Compound  Symmetry  Theory  Magnitude of the spin polarization at the Fermi level [%]
BaMnSbBi  I4/mmm  ML-r2SCAN+rVV10  0
Sc$_{12}$Ti$_{6}$In$_{9}$Ni$_{2}$Pd$_{4}$  Cmcm  ML-DFT (PBEsol)  2